Rough figures, taken from calculations and perturbed at random

According to approximate r2SCAN, migration of interstitial Ge in GaAs (F-43m) (zinc-blende, charge 0) has a diffusion barrier (in all three dimensions) of 1.03 eV.
At the approximate r2SCAN level, the interstitial Sb atom in the +1 charge state in AlAs (zinc-blende) shows a migration energy (in all three dimensions) of 0.96 eV.
At the approximate r2SCAN level, interstitial C atoms with charge +4 in ZrSiO4 (I41/amd) (zircon-type) shows a migration barrier (along [0 0 1]) of 2.33 eV.
According to approximate HSE06, Hf_i with charge +2 in cubic BN has a long-range migration barrier (in all three dimensions) of 3.83 eV.
At the approximate r2SCAN level, Au migration by the vacancy mechanism in Rh (Fm-3m) (fcc, on Rh's site, paired with a vacancy of Rh) shows a kinetic barrier to long-range diffusion (in all three dimensions) of 1.84 eV.
According to approximate HSE06, Hf_Al with a neighbouring V_Al in the -2 charge state in θ-Al2O3 has a migration barrier (along [0 1 0]) of 2.72 eV.
At the approximate r2SCAN level, the +3 state of Fe_i in HfZrO4 (ordered ferroelectric, unpaired electrons: 1) (remark: If the spin changes on the way, to 3 unpaired electrons, the barrier in r2SCAN in the smaller cell could be as low as 2.37 eV; If the spin changes on the way, to 5 unpaired electrons, the barrier in r2SCAN could be as low as 2.23 eV; If the spin changes on the way, to 5 unpaired electrons, the barrier in HSE06 could be as low as 2.06 eV) shows an activation energy for migration (along [1 0 0]) of 2.77 eV.
According to approximate r2SCAN, mobile interstitial Al in the +1 charge state in GeO2 (P3121) (α-quartz) has a migration barrier (in all three dimensions) of 2.54 eV.
At the approximate r2SCAN level, Cr migration by the vacancy mechanism in TiN (Fm-3m) (rock-salt, on Ti's site, paired with a vacancy of Ti) (remark: The lowest form has the vacancy as far from the guest as the definition allows, so they may repel, and be kept together only by the definition) shows a rate-limiting migration barrier (in all three dimensions) of 3.92 eV.
At the approximate r2SCAN level, B on interstitial sites in charge state +3 in bixbyite Y2O3 shows a hopping barrier for long-range diffusion (in all three dimensions) of 2.87 eV.
At the approximate r2SCAN level, Mn(i)(+1) in 3C-SiC (remark: At the highest saddle the closed shell isn't the lowest electronic state; If the spin changes on the way, to 4 unpaired electrons, the barrier in r2SCAN could be as low as 2.45 eV; If the spin changes on the way, to 4 unpaired electrons, the barrier in HSE06 could be as low as 2.24 eV; If the spin changes on the way, to 2 unpaired electrons, the barrier in r2SCAN in the smaller cell could be as low as 3.25 eV) shows a migration enthalpy (in all three dimensions) of 3.98 eV.
At the approximate HSE06 level, Cr_i(+3) in ZrO2 (P21/c) (monoclinic, unpaired electrons: 3) shows a migration energy (along [1 0 1]) of 2.19 eV.
At the approximate r2SCAN level, interstitial Sn atoms with charge +4 in ZnO (P63mc) (wurtzite) (remark: r2SCAN's barrier changed by +0.32 eV from the smaller supercell to the larger, so it may not be converged in the cell's size; In r2SCAN another form that isn't compact lies up to 0.3 eV below the one that the barrier counts from) shows an energy barrier for diffusion (excluding formation) (within the (0 0 1) plane) of 1.82 eV.
At the approximate r2SCAN level, migration of interstitial Pt in Sc2O3 (Ia-3) (bixbyite, charge 0) shows an energy barrier for diffusion (excluding formation) (in all three dimensions) of 1.24 eV.
According to approximate r2SCAN, the Ti interstitial in charge state +2 in ZnTe (F-43m) (zinc-blende, unpaired electrons: 2) has a diffusion barrier (in all three dimensions) of 1.31 eV.
According to approximate r2SCAN, Cl on the O site paired with a O vacancy [+1] in BeO (P63mc) (wurtzite) (remark: At the highest saddle the closed shell isn't the lowest electronic state) has a migration energy (within the (0 0 1) plane) of 5.68 eV.
According to approximate r2SCAN, vacancy-mediated Sn_Ni (V_Ni partner) in NiSi (Pnma) (orthorhombic) has a migration energy (along [0 1 0]) of 2.45 eV.
At the approximate r2SCAN level, the -2 state of Ni_Zn with a neighbouring V_Zn in zinc-blende ZnSe (unpaired electrons: 2) shows a migration energy (in all three dimensions) of 1.33 eV.
According to approximate r2SCAN, vacancy-assisted Fe on Ga sites (with V_Ga) in charge state -3 in GaN (wurtzite, unpaired electrons: 5) has a long-range migration barrier (within the (0 0 1) plane) of 1.84 eV.
According to approximate HSE06, the interstitial Cl atom in the -1 charge state in GaSb (F-43m) (zinc-blende) has a migration barrier (in all three dimensions) of 1.03 eV.